Machine-learning estimates, not calculations

Q: What does ML-estimated r2SCAN+rVV10 give for the interface between Ga(010) and SrO(110) (rock salt type) (remark: this method failed a lab check: a work of adhesion's change between two substrates)?
A: The ideal work of separation (W_sep) is 1.5 J/m^2.

Q: What does ML-estimated r2SCAN+rVV10 give for the interface between Ga(010) and MgTiO₃(0001) (ilmenite type) (remark: this method failed a lab check: a work of adhesion's change between two substrates)?
A: The ideal work of separation (W_sep) is 0.7 J/m^2.

Q: What does ML-estimated r2SCAN+rVV10 give for Pb(111) on TaN-ended Ta2N(−12−11) (ε-Fe2N structure) (remark: this method has passed no lab check, and failed one on pairs that react)?
A: The ideal work of separation (W_sep) is 1.9 J/m^2.

Task: estimate the ML-estimated r2SCAN+rVV10 result for the TiSe₂(0001)/BaSiO₃(001) interface (remark: this method failed a lab check: work of separation).
Answer: separation work 0.3 J/m^2

Task: estimate the ML-estimated r2SCAN+rVV10 result for the BaGeO₃(001)/Te₂SO₇(010) interface.
Answer: separation work 0.2 J/m^2

Task: estimate the ML-estimated r2SCAN+rVV10 result for the CoAl₂O₄(100)/FeAs₂(010) interface.
Answer: separation work 1.1 J/m^2

Task: estimate the ML-estimated r2SCAN+rVV10 result for the interface between Al(001) and NbSi₂(0001) (C40 type) (remark: this method has passed no lab check, and failed one on pairs that react).
Answer: ideal work of separation (W_sep) 2.8 J/m^2

Task: estimate the ML-estimated r2SCAN+rVV10 result for Ca(111) on HfSi2(101) (C49 structure) (remark: this method has passed no lab check, and failed one on pairs that react).
Answer: ideal work of separation (W_sep) 2 J/m^2

Task: estimate the ML-estimated r2SCAN+rVV10 result for the ScRh₃(110)/tetragonal YSi₂(001) interface.
Answer: separation work 5.2 J/m^2

Q: What does ML-estimated r2SCAN+rVV10 give for the Pt₃Ge(101)/SnSe(100) (Pnma) interface (remark: this method failed a lab check: work of separation)?
A: The separation work is 1.2 J/m^2.

Q: What does ML-estimated r2SCAN+rVV10 give for Pm-3m TbHg(100) on P63/mmc V2GaC(10-10)?
A: The separation work is 2.6 J/m^2.

Q: What does ML-estimated r2SCAN+rVV10 give for the Nb₄O₅(101)/Ag₂BaSnS₄(010) interface (remark: this method failed a lab check: work of separation)?
A: The separation work is 1.9 J/m^2.